Estimates for ideal, clean interfaces

estimated r2SCAN+rVV10 gives P6/mmm AlB$_{2}$ (10$\bar{1}$2) grown on P6$_{3}$/mmc Zn (0001) a work of separation of 1.41 J/m².